Within ML-r²SCAN, Y4CrSe in C2/c is found to have an estimated energy band gap of 0.0 eV.

Ti6Mn3In3Ag6O19 in P1 was studied in ML-r²SCAN, where its estimated energy band gap equals 0.2 eV.

Within ML-r²SCAN, La4Pa3Al9Ni9Rh in P-3m1 is found to have an estimated energy band gap of 0.0 eV.

Within ML-r2SCAN+rVV10, CGT in Cmc21 is found to have an estimated energy band gap of 0.0 eV.

Ba3Pd20N40 in Cm was studied in ML-r²SCAN, where its estimated energy band gap equals 0.0 eV.

K2PdI3Br in Amm2 was studied in ML-r2SCAN+rVV10, where its estimated energy band gap equals 1.0 eV.

K6SbO6 in R-3m was studied in ML-r²SCAN, where its estimated energy band gap equals 0.0 eV.

Dy5ZnCd3Sn2 in Pm was studied in ML-r2SCAN+rVV10 (remark: 4f levels left out), where its estimated energy band gap equals 0.0 eV.

Within ML-r2SCAN+rVV10, Al2AmCl8 in P2/c is found to have an estimated energy band gap of 1.6 eV.

Within ML-r2SCAN+rVV10, C17H10AgF5P4O2 in P-1 is found to have an estimated energy band gap of 3.0 eV.

strontium zinc oxide in Cmcm was studied in ML-r2SCAN+U, where its estimated energy band gap equals 2.6 eV.

Within ML-r2SCAN+rVV10, MnVW4Se12 in P1 is found to have an estimated energy band gap of 0.0 eV.

Zr3AuC in Pm-3m was studied in ML-r²SCAN, where its estimated energy band gap equals 0.0 eV.

Within ML-r2SCANh, NaIrO5 in P21/c is found to have an estimated energy band gap of 1.6 eV.

Within ML-r²SCAN, Sc2ZrTlP2Se2 in R-3m is found to have an estimated energy band gap of 0.0 eV.

Ba2V9Cu3Pd6O29 in R32 was studied in ML-r2SCAN+U, where its estimated energy band gap equals 0.4 eV.